Formula  Symmetry  System  Theory  Remark  Change of the net moment by a vacancy [μB]
Ir<sub>2</sub>In  Pnma  neutral vacant Ir site  ML-r²SCAN  -  0.00
Ag1 Cu4 Sm1  F-43m  neutral copper vacancy  ML-r²SCAN  4f moments left out  0.00